Estimated by a model fitted to DFT

* bixbyite Sc2O3, Cd on interstitial sites, q = +2: estimated r2SCAN long-range migration barrier 1.29 eV
* bulk 2H-WSe2, interstitial S atom [+2]: ML-predicted HSE06 migration enthalpy 1.14 eV
* TiO2 (I41/amd), diffusing Mn interstitials with charge +4, anatase: ML-predicted r2SCAN migration barrier 1.21 eV
* SiC, interstitial Ni atoms, q = +2, 4H: estimated r2SCAN rate-limiting migration barrier 2.32 eV
* AlAs (F-43m), Au migration by the interstitial mechanism, zinc-blende, charge -1: ML-estimated r2SCAN energy barrier for diffusion (excluding formation) 0.76 eV
* BAs, C atom at an interstitial site in the -1 charge state, zinc-blende: ML-estimated r2SCAN migration barrier 1.2 eV
* HfSiO4, diffusing S interstitials in the 0 charge state, zircon-type: ML-predicted r2SCAN migration barrier 0.52 eV
* Cu2O (Pn-3m), mobile interstitial Sn carrying total charge +4, cuprite: ML-predicted r2SCAN migration barrier 1.12 eV
* bixbyite In2O3, Si interstitial in charge state +2: estimated HSE06 hopping barrier for long-range diffusion 1.61 eV
* Y3Al5O12, Cr(i) in the +2 charge state, garnet: surrogate HSE06 migration barrier 0.91 eV
* MgO (Fm-3m), mobile interstitial Pt in the 0 charge state, rock-salt: ML-HSE06 activation energy for migration 0.87 eV
* CdTe (F-43m), N(i) carrying total charge 0, zinc-blende: ML-predicted HSE06 activation energy for migration 0.91 eV
* zinc-blende ZnTe, interstitial Co atom carrying total charge +3: ML-estimated r2SCAN long-range migration barrier 0.85 eV
* silicon, Re(Si) diffusing via V(Si) with charge -2: ML-predicted HSE06 migration energy 1.95 eV